Values estimated by a neural network (not first-principles results)

With ML-r2SCAN, we obtain for F4 H2 K2 O2 Se1 (No. 1) a vibrational free energy F_vib at T = 50 K of 93.0 meV atom⁻¹.
With ML-r2SCAN, we obtain for La1 Li1 O4 Pd2 (No. 129) a vibrational free energy F_vib at T = 50 K of 60.2 meV atom⁻¹.